Hf₁₅SiSn₆Ge₃O₅₀ [I4̄2m, #121]
functional: ML-r2SCAN meta-GGA
low-frequency dielectric constant: 24

BPSe₄ [I222, #23]
functional: ML-r²SCAN and r²SCAN+rVV10
low-frequency dielectric constant: 7

Ra₇Ba₂₅O₃₂ [Pm3̄m, #221]
functional: ML-r2SCAN meta-GGA
low-frequency dielectric constant: 60

Ag₂ZnSiSe₄ [I4̄2m, #121]
functional: ML-r²SCAN and r²SCAN+rVV10
low-frequency dielectric constant: 10

Hf₃V₈Cu₂O₂₇ [C2, #5]
functional: ML-r²SCAN+U and HSE06
low-frequency dielectric constant: 13

Gd2TiO5 [P21/c]
functional: ML-r²SCAN+U, with HSE06's ε∞
low-frequency dielectric constant: 15

Li4AcB3W8O32 [P-1]
functional: ML-r2SCAN meta-GGA
low-frequency dielectric constant: 13

Zr₇IrO₁₆ [P1, #1]
functional: ML-r2SCAN meta-GGA
low-frequency dielectric constant: 23

Ca₃CrIn₂O₉ [Cmc2₁, #36]
functional: ML-r2SCAN meta-GGA
low-frequency dielectric constant: 16

K₂Cd(CO₃)₂ [R3̄m, #166]
functional: ML-r2SCAN meta-GGA
low-frequency dielectric constant: 7

SrSc₂S₄ [Pnma, #62]
functional: ML-r2SCAN meta-GGA
low-frequency dielectric constant: 17

SrRuO₃ [P2₁/m, #11]
functional: ML-r2SCAN meta-GGA
low-frequency dielectric constant: 13

Na₂CuGeO₄ [P2₁/c, #14]
functional: ML-r²SCAN, with HSE06's ε∞
low-frequency dielectric constant: 7

SiAs2 [Pbam]
functional: ML-r²SCAN and r²SCAN+rVV10
low-frequency dielectric constant: 11

Nb(AsF6)F4 [P-1]
functional: ML-r2SCAN meta-GGA
low-frequency dielectric constant: 4.8

SrZn₂F₆ [P3̄1m, #162]
functional: ML-r2SCAN meta-GGA
low-frequency dielectric constant: 7